Machine-learning estimates for possibly hypothetical materials (not first-principles results).

ML-r²SCAN run on calcium silver selenide CaAg2Se2 (P-3m1), (01-11)-oriented surface finished: ionization potential = 4.9 eV
ML-r2SCAN+U run on plutonium scandium manganese oxide PuSc10Mn2O20 (R-3c), (01-12)-oriented surface finished: ionization potential = 4.6 eV
ML-r2SCAN+rVV10 run on zinc indium gallium selenide ZnInGaSe4 (I-4), (121)-oriented surface finished: ionization potential = 5.9 eV
ML-r2SCAN+rVV10 run on Zr2Sc2Cu2Sb4Se5S10 (111) surface (Cmc2_1) finished: ionization potential = 5.4 eV
ML-r2SCAN+rVV10 run on Cs2MgO2 (Pbcn), (100) surface finished: ionization potential = 2.0 eV
ML-r²SCAN run on Ra-Ca-Sn compound RaCaSn (Pnma), (210)-oriented surface finished: ionization potential = 3.0 eV
ML-r2SCAN+rVV10 run on SrLa5W2O12Br5 (100) surface (P-1) finished: ionization potential = 6.9 eV
ML-r²SCAN run on Be2AlPTe2 (100) surface (Cmc2_1) finished: ionization potential = 5.6 eV
ML-r²SCAN run on Na2Ra3Ca5B6N12 (10-17) surface (R-3m) finished: ionization potential = 2.6 eV
ML-r²SCAN run on Ba4As2Te (I-42d), (100) surface finished: ionization potential = 3.5 eV
ML-r2SCAN+rVV10 run on Bi3SeS6 (P-1), (10-1) surface finished: ionization potential = 5.4 eV
ML-r²SCAN run on aluminium orthovanadate (AlVO4) (P-1), (01-1)-oriented surface finished: ionization potential = 7.3 eV